Machine-learning estimates, not calculations

- P4/mmm FePt(001) on P6/mmm Li3N(11-20): ML-predicted r2SCAN+rVV10 (remark: this method failed a lab check: work of separation) work of separation 2.55 J/m²
- Zr₂Si (101) (I4/mcm) deposited on Nb₃B₂ (100) (P4/mbm): ML-predicted r2SCAN+rVV10 work of separation 4.13 J/m²
- Zr₅Si₃ (101̄0) (P6₃/mcm) deposited on YOF (0001) (R3̄m): ML-predicted r2SCAN+rVV10 (remark: this method failed a lab check: work of separation) work of separation 1.04 J/m²
- TiSi (001) (Pnma) deposited on V₅Si₃ (110) (I4/mcm): ML-predicted r2SCAN+rVV10 work of separation 3.71 J/m²
- ZrW₂ (100) (Fd3̄m) deposited on LaN (100) (Fm3̄m): ML-predicted r2SCAN+rVV10 (remark: this method failed a lab check: work of separation) work of separation 2.82 J/m²
- Au (111) (Fm3̄m) deposited on YB₁₂ (100) (Fm3̄m): ML-predicted r2SCAN+rVV10 work of separation 2.04 J/m²
- LuMg (100) (Pm3̄m) deposited on SrTl (110) (Pm3̄m): ML-predicted r2SCAN+rVV10 work of separation 1.7 J/m²
- In (101) (I4/mmm) deposited on LuIr₂ (111) (Fd3̄m): ML-predicted r2SCAN+rVV10 work of separation 2.68 J/m²